For Zr5O2.5Ge0.5, the room-temperature ML-estimated thermionic work function is 3.8 eV.
For NiI, the room-temperature ML-estimated thermionic work function is 5.0 eV.